{"formula": "Ca3Ti3Ga6Ag9Rh", "sg": "P-4", "xc": "ML-r2SCAN", "N(EF) including spin-orbit coupling [per eV per atom]": 0.512}
{"formula": "LiBa2CuAs2", "sg": "P-6m2", "xc": "ML-r2SCAN shifted to the HSE06 gap", "threshold energy for direct absorption of 1 per micrometer [eV]": 1.29}
{"formula": "Np2ClF6", "sg": "Immm", "xc": "ML-r2SCAN", "E_form (SOC) [eV per atom]": -3.77}
{"formula": "Sc2Mn5Sn", "sg": "R-3m", "xc": "ML-r2SCAN", "solar absorptance at zero transmittance [%]": 44.8}